- Sn7TaCaSr7KS25 (space group C2/c): ML-r2SCAN+rVV10 mean electron effective mass 1.48 electron masses
- crystalline Mo3AlN4 gate electrode on amorphous HfO2: ML-r2SCAN (remark: a learned potential made the glass) unrelaxed work of separation 2.44 J/m²
- ordered Ge0.5Sn0.5O2 (space group Cmmm), Ge_{i} defect, in the growth regime where the defect forms most readily: ML-r2SCAN with HSE06 band edges (remark: further charges may be stable) formation energy with Fermi level in mid gap 0.09 eV
- Ir2Ac2O7 (space group C2221): ML-r2SCAN formation energy -2.17 eV per atom
- crystalline Cu3Pd gate electrode on amorphous HfO2: ML-r2SCAN (remark: a learned potential made the glass; this method failed a lab check) effective work function 4.61 eV
- BaAgCuGeS4 (space group C2): ML-DD-r2SCANH with spin-orbit coupling predicted band gap 2.12 eV
- interface of AlxGa1−xN (x = 0.5625) with Mg0.25Cd0.0625Zn0.6875O, (0001) orientation, at the in-plane lattice constant of Mg0.3125Zn0.6875O: ML-HSE06+SOC (remark: this method failed a lab check) hole barrier from the first layer into the second -0.12 eV
- amorphous Mo42Ga40Ti11Ta7: ML-r2SCAN (remark: a learned potential made the glass) formation energy 0.01 eV/atom
- (010)-oriented CuGeNSe surface (space group Pca21): ML-r2SCAN ionization potential 4.85 eV
- Cu4ThCeGe4 (space group P4/mmm): ML-r2SCAN resistivity at 300 K 30.6 μΩ cm
- Ca4As2S (space group I-42d): ML-r2SCAN shear modulus 30.0 GPa
- Re2InLuBa2O12 (space group P-4m2): ML-r2SCAN (remark: without LO-TO splitting) highest zone-center phonon frequency 886 cm⁻¹
- interface of La0.5Bi0.5Ga0.75Sc0.25O3 with CaZrxTi1−xO3 (x = 0.5), (001) orientation, at the in-plane lattice constant of BiScO3: an ML model of a dielectric-dependent hybrid+SOC (remark: this method failed a lab check) electron barrier from the first layer into the second -0.13 eV
- FrCuO2 (space group P-6m2): ML-GW (G₀W₀@r2SCAN) predicted band gap 2.81 eV
- crystalline V3NbN4 gate electrode on amorphous HfO2: ML-r2SCAN (remark: a learned potential made the glass; this method failed a lab check) effective work function 3.88 eV
- SnCu3TaYBa7 (space group P4/nmm): ML-r2SCAN formation energy -0.07 eV per atom
- Mg3SeO6 (space group P21/c): ML-r2SCAN electronic permittivity by r2SCAN 3.39
- LiN3O4·2H2O (space group C2/c): ML-r2SCAN+rVV10 mean electron effective mass 11.1 electron masses
- Al2PbTe4 (space group P4/nbm): ML-r2SCAN bulk modulus 24.8 GPa
- Y2GeO7C (space group P-1): ML-r2SCAN hole mass 6.9 m_e
- (211)-oriented PaBa2O4 surface (space group Pbam): ML-r2SCAN work function 2.23 eV
- AlCdSbSe (space group R3m), O_{Sb} defect: ML-r2SCAN+rVV10 with HSE06 band edges (remark: further charges may be stable) transition level above valence band (0/-1) 0.84 eV
- β-Al1.5In0.25Ga0.25O3/β-Al0.75In0.5Ga0.75O3 on β-Ga2O3(001): an ML model of a dielectric-dependent hybrid+SOC (remark: this method failed a lab check) hole barrier from the first layer into the second -0.41 eV
- CaBeS2 (space group Fd-3m), (111) surface: ML-r2SCAN ionization potential 5.17 eV
- Co4Cu3CaO12 (space group Im-3): ML-r2SCAN+U plasma frequency 1.50 eV
- amorphous 62ZnO–26.6B2O3–11.4TiO2 (mol%): ML-r2SCAN+rVV10 (remark: a learned potential made the glass) density 4.00 g/cm³
- HfCu2Br6 (space group R3): ML-r2SCAN electronic permittivity by r2SCAN 4.40
- amorphous La84Si16 oxide: ML-r2SCAN+rVV10 (remark: a learned potential made the glass) density 5.85 g/cm³
- platinum in tungsten at 400 K: ML-r2SCAN free energy of segregation to grain boundaries -1.75 eV
- ZnKN (space group P1): ML-r2SCAN hole mass 1.56 m_e
- Zr3SnO8 (space group Ia-3), (111) surface: ML-r2SCAN surface energy 1.14 J/m²
- RuMnTi2 (space group Fm-3m): ML-r2SCAN predicted band gap 0.00 eV